Surrogate-model predictions

When Ni on Hf's site next to Si on Hf's site in monoclinic HfO2 [P21/c] is calculated with ML-predicted DFT-HSE06 (remark: shallow levels aren't counted), the transition level ε(3-/4-) measured from the VBM is 5.37 eV.